According to ML-r2SCAN+U, CaCuPtO4 [Imma] has a predicted min. direct gap of 1.50 eV.
At the ML-GGA-PBEsol level, a neutral Sb vacancy in CaLa4AgSiSb [Fmmm] shows a change in total cell magnetization due to one vacancy of 0.005 Bohr magnetons.
At the ML-r2SCAN shifted to the HSE06 gap level, Mg2Fe(PO4)2 [P-1] shows a static index of refraction (electronic only) of 1.63.
At the ML-r²SCAN level, Y2NiIrGa4 [Amm2, No. 38] shows an interband ε2 at 1.5 eV of 22.8.